Estimates for ideal, clean interfaces

{"formula": "Pm-3m HfRu(100) on Pm-3m CoAl(110)", "xc": "estimated r2SCAN+rVV10", "work of separation [J/m2]": 4.4}
{"formula": "tetragonal Pt3Ge(101)/tetragonal Sn(100) interface", "xc": "estimated r2SCAN+rVV10", "work of separation [J/m2]": 2.4}
{"formula": "Be(0001) coating on WSi2(001)", "xc": "estimated r2SCAN+rVV10", "remark": "this method has passed no lab check, and failed one on pairs that react", "work of separation [J/m2]": 2.5}
{"formula": "cubic CaO(100)/rhombohedral IrF3(10-11) interface", "xc": "estimated r2SCAN+rVV10", "work of separation [J/m2]": 1.7}
{"formula": "hexagonal NiAs(10-10)/monoclinic NbTe2(20-1) interface", "xc": "estimated r2SCAN+rVV10", "work of separation [J/m2]": 0.5}
{"formula": "rhombohedral MgB9N(0001)/trigonal SrSb2O6(11-20) interface", "xc": "estimated r2SCAN+rVV10", "work of separation [J/m2]": 3.3}
{"formula": "orthorhombic RuAs2(010)/cubic BP(110) interface", "xc": "estimated r2SCAN+rVV10", "work of separation [J/m2]": 1.6}
{"formula": "tetragonal MoSi2(110)/trigonal CaZn2P2(0001) interface", "xc": "estimated r2SCAN+rVV10", "remark": "this method failed a lab check: work of separation", "work of separation [J/m2]": 1.6}
{"formula": "Tl(0001) on V2C(110) (ζ-Fe2N structure)", "xc": "estimated r2SCAN+rVV10", "remark": "this method has passed no lab check, and failed one on pairs that react", "work of separation [J/m2]": 2}
{"formula": "cubic PrN(100)/trigonal MgCl2(0001) interface", "xc": "estimated r2SCAN+rVV10", "work of separation [J/m2]": 0.2}
{"formula": "trigonal Mg3Sb2(0001)/orthorhombic Ag2BaSnS4(100) interface", "xc": "estimated r2SCAN+rVV10", "work of separation [J/m2]": 0.5}
{"formula": "hexagonal Ti2GaN(0001)/cubic LaMg2(111) interface", "xc": "estimated r2SCAN+rVV10", "work of separation [J/m2]": 2.9}
{"formula": "cubic CuS2(100)/tetragonal V3B2(100) interface", "xc": "estimated r2SCAN+rVV10", "work of separation [J/m2]": 4.4}
{"formula": "P4/mmm MnAl(001) on P63/mcm Sc5Si3(10-10)", "xc": "estimated r2SCAN+rVV10", "work of separation [J/m2]": 3.2}
{"formula": "tetragonal ZrH2(101)/tetragonal TeO2(100) interface", "xc": "estimated r2SCAN+rVV10", "remark": "this method failed a lab check: work of separation", "work of separation [J/m2]": 1.8}
{"formula": "P63/mmc Ti2InN(0001) on R-3m CsICl2(10-11)", "xc": "estimated r2SCAN+rVV10", "remark": "this method failed a lab check: work of separation", "work of separation [J/m2]": 2.6}
{"formula": "tetragonal CsAuCl3(001)/tetragonal CaWO4(001) interface", "xc": "estimated r2SCAN+rVV10", "work of separation [J/m2]": 0.2}
{"formula": "orthorhombic BaPd(010)/trigonal MgAl2C2(10-11) interface", "xc": "estimated r2SCAN+rVV10", "remark": "this method failed a lab check: work of separation", "work of separation [J/m2]": 0.8}
{"formula": "hexagonal NbSe2(0001)/orthorhombic CoGe2(110) interface", "xc": "estimated r2SCAN+rVV10", "work of separation [J/m2]": 1.3}
{"formula": "Fm-3m Ir(110) on Pm-3m NbO(100)", "xc": "estimated r2SCAN+rVV10", "work of separation [J/m2]": 5.3}
{"formula": "tetragonal NbPd3(001)/orthorhombic Ba3P4(010) interface", "xc": "estimated r2SCAN+rVV10", "remark": "this method failed a lab check: work of separation", "work of separation [J/m2]": 2}
{"formula": "Pm-3m NiAl(111) on P6/mmm ZrB2(11-20)", "xc": "estimated r2SCAN+rVV10", "work of separation [J/m2]": 4}
{"formula": "P4/nmm LaSF(001) on P212121 KAs(001)", "xc": "estimated r2SCAN+rVV10", "work of separation [J/m2]": 0.4}
{"formula": "tetragonal NiSi3P4(100)/cubic TlCl(100) interface", "xc": "estimated r2SCAN+rVV10", "work of separation [J/m2]": 0.3}
{"formula": "orthorhombic Ru4Si3(001)/tetragonal Fe2B(001) interface", "xc": "estimated r2SCAN+rVV10", "work of separation [J/m2]": 4.2}
{"formula": "cubic LiGa(110)/cubic Ba3SnO(110) interface", "xc": "estimated r2SCAN+rVV10", "work of separation [J/m2]": 0.8}
{"formula": "Pnnm CrB4(001) on Pnnm FeSe2(010)", "xc": "estimated r2SCAN+rVV10", "remark": "this method failed a lab check: work of separation", "work of separation [J/m2]": 2.1}
{"formula": "Fd-3m LuIr2(111) on Fm-3m NaI(100)", "xc": "estimated r2SCAN+rVV10", "remark": "this method failed a lab check: work of separation", "work of separation [J/m2]": 0.9}
{"formula": "tetragonal TiAl3(101)/orthorhombic Rb2S3(110) interface", "xc": "estimated r2SCAN+rVV10", "remark": "this method failed a lab check: work of separation", "work of separation [J/m2]": 1.6}
{"formula": "trigonal Ba3MgNb2O9(0001)/trigonal Ba5Ta4O15(0001) interface", "xc": "estimated r2SCAN+rVV10", "work of separation [J/m2]": 1.8}
{"formula": "cubic ZrMo2(110)/cubic ScRh3(100) interface", "xc": "estimated r2SCAN+rVV10", "work of separation [J/m2]": 5.5}
{"formula": "rhombohedral NiS(02-21)/cubic Nb(100) interface", "xc": "estimated r2SCAN+rVV10", "work of separation [J/m2]": 4}